These calculated values have been blurred a little, so none is exact

crystal, space group, system, theory, remark, result
wurtzite GaN, P63mc, Mn at the Ga position, approximate DFT-HSE06, -, (0/−) thermodynamic transition level below the conduction band edge 1.58 eV
HfSiO4, I41/amd, B on Si's site next to Ti on Hf's site, approximate DFT-HSE06, the host may rearrange around B_Si–Ti_Hf(+2), "association energy (B_Si^{+} + Ti_Hf^{+} -> (B_Si-Ti_Hf)^{2+}, energy released on pairing) 0.66 eV"
beta-Ga2O3, C2/m, Fe at the Ga position adjacent to C at the O position, approximate DFT-HSE06, the host may rearrange around C_O–Fe_Ga(+6); C_O–Fe_Ga(+6) may not be converged; C_O(+5) may not be converged, "association energy (C_O^{5+} + Fe_Ga^{+} -> (C_O-Fe_Ga)^{6+}, energy released on pairing) 2.3 eV"
theta-Al2O3, C2/m, oxygen–aluminum divacancy, approximate DFT-HSE06, -, (2−/3−) thermodynamic transition level above the valence band edge 5.52 eV
baddeleyite (ZrO2), -, F interstitial defect adjacent to Nb at the Zr position, approximate DFT-HSE06, Nb_Zr–F_i(+2) can rearrange into a lower defect; Nb_Zr–F_i(+2) is lower with its parts further apart; Nb_Zr–F_i can rearrange into a lower defect; the host may rearrange around Nb_Zr–F_i(+2), (2+/+) thermodynamic transition level above the valence band edge 0.48 eV
monoclinic HfO2, -, O vacancy adjacent to Zr at the Hf position, approximate DFT-HSE06, -, "association energy (neutral pair from neutral constituents, energy released on pairing) -0.08 eV"
beta-Si3N4, P63/m, C on N's site next to interstitial H, approximate DFT-HSE06, -, (2+/0) thermodynamic transition level above the valence band edge 0.31 eV
3C-SiC, F-43m, O at the C position adjacent to O at the C position, approximate DFT-HSE06, -, "association energy (O_C^{+} + O_C^{+} -> (O_C-O_C)^{2+}, energy released on pairing) 0.87 eV"
monoclinic ordered Hf0.5Zr0.5O2, Pc, "Sc at the Hf position adjacent to N at the O position, ordered alloy", approximate DFT-HSE06, -, "association energy (N_O^{-} + Sc_Hf^{-} -> (N_O-Sc_Hf)^{2-}, energy released on pairing) -0.29 eV"
cubic MgO, Fm-3m, O vacancy adjacent to Sc at the Mg position, approximate DFT-HSE06, at or just beyond a band edge in HSE06, (0/−) thermodynamic transition level above the valence band edge 6.74 eV
trigonal La2O3, P-3m1, "migration of the Cu interstitial, hexagonal, charge state +2, unpaired electrons: 1", approximate DFT-r2SCAN, "The lowest form's or the saddle's largest moves, in the smaller cell and then in HSE06, add up to over 0.8 Å, so HSE06's value is less sure", migration barrier in the (0 0 1) plane 0.43 eV
WS2, P63/mmc, "Li migration by the interstitial mechanism, bulk 2H, charge +1", approximate DFT-HSE06, -, migration barrier in the (0 0 1) plane 0.61 eV
cubic Si, Fd-3m, "vacancy-mediated S diffusion on the Si sublattice, diamond-cubic, charge state +1, unpaired electrons: 1", approximate DFT-r2SCAN, "The lowest form's or the saddle's largest moves, in the smaller cell and then in HSE06, add up to over 0.8 Å, so HSE06's value is less sure", three-dimensional migration energy 1.26 eV
cubic Sc2O3, -, H interstitial defect adjacent to Al at the Sc position, approximate DFT-HSE06, Al_Sc–H_i(-1) is lower with its parts further apart, (+/−) thermodynamic transition level above the valence band edge 3.98 eV
zinc-blende GaAs, -, Zn at the Ga position adjacent to an As-on-Ga antisite, approximate DFT-HSE06, -, "association energy (p-type limit, EF = Ev, energy released on pairing) 0.45 eV"
Si2N2O, Cmc21, Al on Si's site next to P on Si's site, approximate DFT-HSE06, -, "association energy (neutral pair from neutral constituents, energy released on pairing) 6.18 eV"
bixbyite Y2O3, -, H interstitial defect adjacent to a H interstitial defect, approximate DFT-HSE06, -, (0/2−) thermodynamic transition level above the valence band edge 3.47 eV
zinc-blende BN, -, H interstitial defect adjacent to C at the B position, approximate DFT-HSE06, -, "association energy (n-type limit, EF = Ec, energy released on pairing) 2.47 eV"
bixbyite In2O3, Ia-3, Zn at the In position adjacent to Sn at the In position, approximate DFT-HSE06, -, "association energy (Sn_In^{+} + Zn_In^{-} -> (Sn_In-Zn_In)^{0}, energy released on pairing) 0.37 eV"
cubic ZnSe, F-43m, "migration of the Pt interstitial, zinc-blende, charge state 0", approximate DFT-r2SCAN, -, three-dimensional migration energy 0.83 eV
alpha-quartz SiO2, -, N at the O position adjacent to As at the Si position, approximate DFT-HSE06, -, "association energy (neutral pair from neutral constituents, energy released on pairing) 3.48 eV"
cubic ZnTe, F-43m, "migration of the C interstitial, zinc-blende, charge state 0", approximate DFT-r2SCAN, -, three-dimensional migration energy 1.07 eV
monoclinic InGaZnO4, P2/m, "W at the In position adjacent to F at the O position, ordered alloy", approximate DFT-HSE06, -, "association energy (F_O^{+} + W_In^{2+} -> (F_O-W_In)^{3+}, energy released on pairing) -0.43 eV"
wurtzite AlN, P63mc, N vacancy adjacent to Ge at the Al position, approximate DFT-HSE06, -, "association energy (Ge_Al^{+} + V_N^{+} -> (Ge_Al-V_N)^{2+}, energy released on pairing) 0.04 eV"
tetragonal SnO2, P42/mnm, "vacancy-mediated F diffusion on the O sublattice, rutile, charge state +1", approximate DFT-HSE06, "The lowest form has the vacancy as far from the guest as the definition allows, so they may repel, and be kept together only by the definition; In r2SCAN, at the highest saddle, a mostly filled level lies 0.13 eV above the host's conduction edge, so with that method's gap the defect may not hold this charge there", three-dimensional migration energy 2.41 eV
trigonal GeO2, P3121, "migration of the Fe interstitial, α-quartz, charge state +3, unpaired electrons: 5", approximate DFT-r2SCAN, -, migration barrier along [0 0 1] 0.69 eV